Throughout this document, values are a machine-learned model's estimates of what the named functional would produce, not calculations or measurements. Some random noise has been added.

For a pair of adjacent defects in wurtzite AlN comprising Cr at a site normally held by Al and Si at a site normally held by Al (remark: all defects neutral), the surrogate HSE06 defect-defect binding energy is 0.62 eV.
Here the complex binding energy (sum of the two neutral formation energies minus that of the neutral pair) for a vacancy on the O sublattice in HfZrO4 (Pc) after capturing the Mn_i defect is given by surrogate HSE06 as 1.4 eV.
Checked the surrogate HSE06 binding energy for Li at a site normally held by Ga directly beside Cl occupying one Sb site in GaSb (remark: all defects neutral) and got about 2.2 eV.
This section concerns Mg substituting for La and the S_O substitutional defect side by side in rhombohedral LaAlO3, whose pairing energy (isolated neutral defects minus neutral pair, positive if bound) in surrogate HSE06 is 1.6 eV.
For a pair of adjacent defects in Ga2O3 (C2/m) comprising the S interstitial and an interstitial Fe atom, we find the surrogate HSE06 defect binding energy (pair and separate parts all uncharged, positive means bound) to be 3.1 eV.
Question: For Au occupying one Zr site adjacent to Sr substituting for Si in ZrSiO4 (I41/amd) (remark: all defects neutral), what is the binding energy in surrogate HSE06? Answer: 1.1 eV.
If surrogate HSE06 is used for a complex of one Hf atom in an interstitial position and a substitutional Ga atom at nearest-neighbour separation in diamond, the resulting pairing energy (isolated neutral defects minus neutral pair, positive if bound) is about 5.5 eV.
Turning to the Zn-on-W substitution and Sb at a site normally held by W side by side in bulk 2H-WS2 (remark: all defects neutral), the surrogate HSE06 defect-pair binding energy amounts to 1.0 eV.
For a system consisting of the 1NN complex of interstitial C with the In_Sn substitutional defect in SnO, the surrogate HSE06 pair dissociation energy (energy needed to split the neutral pair into isolated neutral defects) is about 1.1 eV.
